| crystal | space group | case | theory | remark | result |
|---|---|---|---|---|---|
| CaSi₂O₅ | No. 15 | fluorine interstitial defect | an ML model of the study of a defect (r2SCAN, against HSE06's band edges) | further charges may be stable | defect's formation energy in mid-gap, under the growth that favours it 2.22 eV |
| Bi₂TeSeI₂ | No. 6 | - | ML-r2SCAN+rVV10 | - | electron effective mass 0.30 m_e |